Rough figures, taken from calculations and perturbed at random.

Entry for Zn in place of Ga or In at the interface of In0.25Ga0.75N on GaN(0001) (2.85×10¹⁴ per cm²): approximate r2SCAN partition energy (inside In0.25Ga0.75N less inside GaN) = -0.09 eV.
The approximate HSE06 with spin–orbit coupling result for the segregation energy from the bulk of the Sb dopant occupying void site 1, surrounded by 5 Hf and 5 Si atoms, in the film of amorphous-Hf0.50Si0.50-on-Si contact sample 2 is 0.23 eV.
For O(i)–Sn(Ga) in ZnGaInO4 (#10, modeled as an ordered alloy), the binding energy (positive if they attract) (between neutral defects) expected from approximate HSE06 is about 0.75 eV.
Question: For K(i) diffusion in 4H-SiC (#186, q = +1) (remark: r2SCAN's barrier changed by -0.42 eV from the smaller supercell to the larger, so it may not be converged in the cell's size; At the highest saddle the closed shell isn't the lowest electronic state), what is the migration barrier (within the (0 0 1) plane) in approximate r2SCAN? Answer: about 1.66 eV.
In this work, the top of the highest hop in which the guest moves for V(Pt)-mediated Sn(Pt) diffusion in Pt at the approximate r2SCAN level is about 1.22 eV.
Approximate HSE06 | F(i)–Si(Hf) in baddeleyite-type HfO2 (remark: the host may rearrange around Si_Hf–F_i(0); Si_Hf–F_i can rearrange into a lower defect; the host may rearrange around F_i(0); F_i can rearrange into a lower defect) | binding energy (positive if they attract) (between neutral defects) | about 0.69 eV
For a system consisting of O(C)–O(C) in C (#227), the approximate HSE06 binding energy (positive if they attract) (O_C(-1) + O_C(0) → O_C–O_C(-1)) is 5.02 eV.
The approximate dielectric-dependent hybrid with spin–orbit coupling value of the hole barrier from the first layer into the second for the interface of Pb0.5Ca0.5SnO3 with SrSnO3, (001) orientation, at the in-plane lattice constant of Ca0.5Pb0.5SnO3 is 1.19 eV.
According to approximate r²SCAN+rVV10 with HSE06 band edges, the valence offset (film less substrate) for the ZnGeP2(110) (I-42d)/AlSb(110) (F-43m) interface equals -0.16 eV.
According to approximate HSE06 with spin–orbit coupling, the electron barrier from the first layer into the second for the interface of Ge0.25Si0.75 with Si0.59375Ge0.28125Sn0.125, (001) orientation, at the in-plane lattice constant of Si0.75Ge0.25 equals 0.17 eV.
System: NiSi2(111) (Fm-3m) on top of Ca4As2O(001) (I4/mmm) (remark: this method failed a lab check: a barrier's change between two metals on one substrate); functional: approximate r²SCAN+rVV10 with HSE06 band edges; hole barrier: 1.30 eV.
In approximate HSE06, the binding energy (positive if they attract) (H_i(+1) + H_i(+1) → H_i–H_i(+2)) associated with H(i)–H(i) in ZnSe is -0.69 eV.
The approximate r2SCAN data give the migration barrier (within the (0 0 1) plane) for K(i) diffusion in 4H-SiC (#186, q = +1) (remark: r2SCAN's barrier changed by -0.42 eV from the smaller supercell to the larger, so it may not be converged in the cell's size; At the highest saddle the closed shell isn't the lowest electronic state) as about 2.5 eV.
